Estimates from a network trained on simulations for known or invented materials (not first-principles results):

[ML-DFT (r2SCAN)] Cu2Na4STe2 (Cmcm): ε_elec from r2SCAN = 5.30
[ML-r2SCAN+rVV10] non-crystalline Al0.44C0.31H0.13Ni0.12 (2.275 g/cc) (remark: a learned potential made the glass): Young's modulus (Y) = 165 GPa
[ML-DFT (r2SCAN)] AsCrTe (1 0 0) (Pca21): ionization potential = 5.00 eV
[ML-hybrid DFT (HSE06)] Al4SSb4Zn (I-4): predicted energy gap = 1.63 eV
[ML-r2SCAN+rVV10] antifluorite dipotassium monosulfide (1 1 0), from the bulk band edges: ionization potential = 4.05 eV
[ML-DFT (r2SCAN)] Cr2Ge2N12Si4Ti (Pmm2): me* = 2.11 m_0
[an ML model of the study of adsorption in HSE06 (starting from r2SCAN's structures)] Ta2Te3Ti (0001) (R32): HSE06-calculated sulfur adsorption energy ΔE_S = -1.73 eV
[ML-DFT (r2SCAN)] Ni (Fm-3m), dilute Ga solute: solution enthalpy referenced to the pure solute element = -0.98 eV
[ML-DFT (r2SCAN)] Mg3B14C6N8 (P-3): me* = 0.59 m_0
[ML-r2SCAN+rVV10] non-crystalline Sn0.55Pb0.27W0.18O1.91 (remark: a learned potential made the glass): ΔEf = -1.80 eV per atom
[ML-DFT (r2SCAN)] Ba4O9Ta2 (11-20) (P-62m): γ_surf = 0.74 J/m2
[ML-r2SCAN+rVV10] AsGaMgTe (0 1 0) (Cc): ionization potential = 5.53 eV
[ML-r2SCAN+D3] non-crystalline Se0.4Te0.39As0.11Si0.1 (remark: a learned potential made the glass): formation energy E_f = -0.05 eV per atom
[ML-DFT (r2SCAN)] In7Li3P8 (I-4m2), temp. 300 K: isotopically pure lattice thermal conductivity = 8.8 W/m-K
[ML-r2SCANh] Ac2O12SbTa3 (C2): total (electronic + ionic) dielectric constant = 29.6
[ML-DFT (r2SCAN)] In2Mg4Nb3 (Fm-3m): formation enthalpy = 0.01 eV per atom